These calculated values have been blurred a little, so none is exact

| Crystal | Case | Method | Remark | Result |
|---|---|---|---|---|
| silicon | one Se atom in place of a host Si atom paired with the Ga-on-Si substitution at nearest-neighbour distance | approximate HSE06 | at or just beyond a band edge in HSE06 | 0/-1 transition level relative to the CBM (downward) 0.22 eV |
| α-quartz SiO2 | one S atom in place of a host O atom and substitutional C on the O site side by side | approximate HSE06 | C_O–S_O(-1) has rearranged away from the named sites | 0/-1 level below the conduction band minimum 3.38 eV |
| Hf0.5Zr0.5O2 in hafnia's polar orthorhombic form, with Hf and Zr in alternate (001) planes | N_O-V_O complex | approximate HSE06 | a level of N_O–v_O may be missing | transition level below conduction band (-1/-2) 0.26 eV |
| zinc-blende SiGe | germanium vacancy beside boron substituting for silicon, an ordered alloy | approximate HSE06 | B_Si–v_Ge(+1) can rearrange into a lower defect; B_Si–v_Ge(0) can rearrange into a lower defect; at or just beyond a band edge in HSE06 | CBM-referenced depth of ε(+1/0) 1.84 eV |
| monoclinic HfO2 | Si on the Hf site paired with a W_Hf substitution | approximate HSE06 | some electrons of Si_Hf–W_Hf(-3) may be the host's own | -2/-3 thermodynamic level below the CBM 0.61 eV |
| cubic ZnS | Na on the Zn sublattice paired with one Na atom in place of a host Zn atom at nearest-neighbour distance | approximate HSE06 | - | 0/-2 level below the conduction band minimum 2.04 eV |
| 2H-AlN | first-neighbour pair formed by Ca on the Al sublattice and Mg occupying one Al site | approximate HSE06 | - | energy of the -1/-2 transition below the conduction band bottom 4.16 eV |
| corundum (Al2O3) | carbon substituting for oxygen paired with titanium replacing an aluminum atom | approximate HSE06 | - | transition level below conduction band (0/-1) 4.36 eV |